Within ML-r2SCAN, the Cu host with Mg solute at T = 900 K is found to have a free energy of segregation to grain boundaries of -0.44 eV.
Within ML-r2SCAN, amorphous SiO2/HfO2 with an oxide layer of 50% Ag and 50% Mg (remark: a learned potential made the glass; this method failed a lab check; the HfO2 is largely crystalline) is found to have a threshold shift of -0.789 V.
the Zn₀.₉₃₇₅Cd₀.₀₆₂₅S₀.₃₇₅Te₀.₆₂₅/Al₀.₃₁₂₅Ga₀.₆₈₇₅As₀.₄₃₇₅Sb₀.₅₆₂₅ heterojunction, pseudomorphic on InP(001) was studied in ML-HSE06 + spin-orbit coupling (remark: this method failed a lab check), where its electron barrier from the first layer into the second equals 0.00 eV.
amorphous YO₀.₆₂₉N₀.₅₈₁ was studied in ML-r2SCAN with HSE06's shift (remark: a learned potential made the glass; this method failed a lab check), where its predicted Tauc gap equals 2.89 eV.
Within ML-r2SCAN, the (11̄0) surface of triclinic TaAu₂F₃ (space group P1, no. 1) is found to have a work function of 5.10 eV.
orthorhombic ZnO₂ (zinc peroxide) (space group Pna2₁, no. 33) was studied in ML-r2SCAN, where its static dielectric constant equals 9.1.
Within ML-HSE06 + spin-orbit coupling, the Si₀.₂₈₁₂₅Ge₀.₆₅₆₂₅Sn₀.₀₆₂₅/Si₁₋ₓGeₓ (x = 0.125) heterojunction, pseudomorphic on Si₀.₈₇₅Sn₀.₁₂₅(110) (remark: this method failed a lab check) is found to have an electron barrier from the first layer into the second of -0.31 eV.
Within ML-r2SCAN with HSE06 band edges, the Oᵢ defect in orthorhombic SrSeO₄ (strontium selenate) (space group Pbcn, no. 60) (Δμ at the growth limit of lowest defect ΔHf) (remark: further charges may be stable) is found to have a formation energy with Fermi level in mid gap of 2.91 eV.